ruthenium (10-11)–1L antimony telluride interface by ML-r2SCAN+rVV10 with HSE06 band edges (remark: this method failed a lab check) => n-type Schottky barrier height -0.17 eV
Ti2Ni2GaSb (space group I-42d, No. 122), Te substituting for Sb (Te_Sb), at the allowed chemical potentials that minimize its formation energy by ML-r2SCAN with HSE06 band edges (remark: further charges may be stable) => defect formation energy at mid-gap -0.05 eV
Tb on InP(110) by ML-r²SCAN => interface energy per unit area -3.73 J/m2
Zr2Pd (space group P63/mmc), (10-10) surface by ML-r²SCAN => work function Φ 3.69 eV